Estimated by a model fitted to DFT

compound; case; functional; remark; result
4H-SiC; Mg diffusing interstitially, q=+2; ML-r2SCAN; -; migration barrier 2.41 eV
monoclinic HfO2; P–Y complex (P_{Hf}–Y_{Hf}); ML-estimated HSE06; shallow levels aren't counted; charge-state transition level (2+/+) referenced to the VBM 0.23 eV
baddeleyite (ZrO2); C–Si complex (C_{Zr}–Si_{Zr}); estimated HSE06; -; E_b for (C_{Zr}–Si_{Zr})^2+ formed from C_{Zr}^+ + Si_{Zr}^+ (energy cost of separating the pair) 1.06 eV